Values estimated by a neural network for known or invented materials (not calculations).

tetragonal Zn2La5Ca6N10 [P4/mmm, No. 123] by ML-DFT-r2SCAN -> unscreened plasma frequency 1.54 eV
MgPtZn [I4mm] by ML-DFT-r2SCAN -> unscreened plasma frequency 6.95 eV
monoclinic Sc2CuRhLa [P21/m, No. 11] by ML-DFT-r2SCAN -> unscreened plasma frequency 2.46 eV
orthorhombic Mo4Cu3Zn4TaY2 [Fmmm, No. 69] by ML-DFT-r2SCAN -> unscreened plasma frequency 3.16 eV